At the ML model of a learned potential level, melt-quenched amorphous Si0.78Ti0.22O1.455N0.364 shows a ρ_mass of 2.6 g/cm³.
According to ML-r²SCAN+rVV10, melt-quenched amorphous Si15Te37Se48 (remark: a learned potential made the glass) has an E_form of -0.1 eV per atom.
According to ML-HSE06, the (011) surface of SrAl2S4 (P21/c) (from the bulk band edges) has an ionization potential of 6.9 eV.
According to ML-r2SCAN, CdLu on amorphous SiO2 (remark: a learned potential made the glass) has an unrelaxed interfacial separation energy per unit area of 1.9 J m-2.
At the ML-r2SCAN level, a (10-2)-oriented surface of monoclinic Y2KBrO6 (P2_1/c) (from the bulk band edges) shows an ionization potential of 4.9 eV.
According to ML-r²SCAN+rVV10, melt-quenched amorphous Zn24Ge18As10Se48 (remark: a learned potential made the glass) has a mass density ρm of 4.7 g/cm³.
According to ML-r2SCAN, the crystalline WYC2–a-Al2O3 interface (remark: a learned potential made the glass; this method failed a lab check) has an eWF of 3.7 eV.
According to ML-r2SCAN, tetragonal Be2La2SiO7 (P-42_1m) has a K0 of 153 GPa.
At the ML-r²SCAN+U and HSE06 level, Na2CrPdF8 (R3) shows a high-frequency dielectric constant ε∞ of 2.4.
At the ML-r²SCAN with HSE06 band edges level, Li on the Zn site in monoclinic Ga4Zn9Te11 (Cm) (remark: further charges may be stable) shows an ε(-1/0) − Ev of 0.1 eV.
At the ML-r2SCAN level, monoclinic AlGa2Zn6 (C2/m) shows a plasma energy ħω_p of 8.7 eV.
At the ML-HSE06 level, monoclinic WTa6Ra6N16 (Cc) shows a high-frequency dielectric constant ε∞ of 5.5.
At the ML-HSE06 level, an O self-interstitial in rhombohedral Bi2Hg3SrCl2O10 (R-3c) (remark: further charges may be stable) shows an ε(0/+1) − Ev of 0.8 eV.
At the ML-r²SCAN+rVV10 level, a (310)-oriented surface of orthorhombic Cu2Ca3 (Cmc2_1) shows a work function φ of 2.9 eV.
According to ML-PBEsol, Li3Al2V3O12 (Ia-3d) has a shear elastic modulus of 60 GPa.
According to ML-r2SCAN, SiO2/HfO2 (amorphous, oxide dipole layer with Lu/Yb = 75/25) (remark: a learned potential made the glass; this method failed a lab check; the HfO2 is largely crystalline) has a threshold voltage shift of -0.26 V.
At the ML-r²SCAN+rVV10 level, amorphous Ga27Ge19In4Te50 (remark: a learned potential made the glass) shows an E_form of -0.2 eV per atom.
According to ML-r2SCAN, the AlRh–a-ZrO2 interface (remark: a learned potential made the glass; this method failed a lab check) has an eWF of 4.1 eV.
At the ML-r²SCAN+rVV10 level, melt-quenched amorphous 75Nb2O5·19Y2O3·6P2O5 (remark: a learned potential made the glass) shows a mass density ρm of 4.4 g/cm³.
At the ML-r²SCAN+rVV10 level, the (114) surface of La5Cd2As (I4/mcm) shows an E_surf of 1.0 J m-2.
According to ML-r2SCAN, Ta27Ir2OsW4 (P4/m) has a formation energy per atom of -0.2 eV per atom.
At the ML-r2SCAN level, monoclinic RuLi5O4 (C2/m) (remark: without LO-TO splitting) shows a highest Γ-point phonon frequency of 701 cm-1.
According to an ML model of a dielectric-dependent hybrid + spin-orbit coupling, the interface of β-Ga1.75In0.25O3 with β-AlGaO3 grown on β-In0.25Ga1.75O3(010) (remark: this method failed a lab check) has a valence band discontinuity ΔEv (positive if higher in β-In0.25Ga1.75O3) of -0.1 eV.
According to ML-r²SCAN+U, orthorhombic Zn2BiF8 (I222) has a plasma energy ħω_p of 1.3 eV.